Wherever a method is named below, the value is a machine-learned estimate of what it would give, not a calculation or measurement. Some random noise has been added.

Going by ML-estimated HSE06, the neutral complex binding energy for the 1NN complex of the Al_i defect with substitutional Fe on the Si site in SiGe should be 2.5 eV.
For reference, the ML-estimated HSE06 association energy (energy released on pairing, with all species neutral) for Pt substituting for Ge and Ga substituting for Si in adjacent positions in the SiGe lattice is 0.5 eV.
Method: ML-estimated HSE06; property: pair binding energy (energy of the isolated neutral defects minus that of the neutral pair); structure: the S-on-Si substitution with the Fe_i defect as its nearest neighbour in SiGe (F-43m); value: about 1.5 eV.
Within the ML-estimated HSE06 approximation, the complex binding energy (sum of the two neutral formation energies minus that of the neutral pair) for a single Ru interstitial and substitutional Ca on the Ge site in adjacent positions in the Ge lattice takes the value 2.10 eV.
Entry for a single Li interstitial and the Pt_Ge substitutional defect side by side in germanium: ML-estimated HSE06 association energy (energy released on pairing, with all species neutral) = 1.2 eV.
The entry for the 1NN complex of substitutional H with interstitial Fe in Ge records the ML-estimated HSE06 defect-pair binding energy (all species neutral, positive for attraction) as 3.2 eV.
We report the ML-estimated HSE06 pair binding energy (neutral charge states, negative if unbound) for Ag on the Ge sublattice with the W-on-Si substitution as its nearest neighbour in SiGe, ordered as zinc blende (the real alloy is random) as 0.6 eV.
The attachment energy (one extra neutral interstitial joining a neutral cluster, positive if bound) obtained with ML-estimated HSE06 for one Pd atom in an interstitial position added to a vacancy with one P on neighbouring lattice sites in germanium is about 3.0 eV.
The sequential binding energy (energy with which the preformed neutral cluster holds one further neutral interstitial) for a single Ge3V defect in Si (Fd-3m) after capturing one Ni atom in an interstitial position, according to ML-estimated HSE06, is 3.30 eV.
According to ML-estimated HSE06, the stepwise interstitial binding energy for a single W interstitial held at a vacant site bordered by two B in substitutional positions in germanium (remark: all defects neutral) equals 5.1 eV.
ML-estimated HSE06 neutral complex binding energy for the first-neighbour pair formed by a single Zn interstitial and Mg substituting for Ge in SiGe, ordered as zinc blende (the real alloy is random): 2.4 eV.
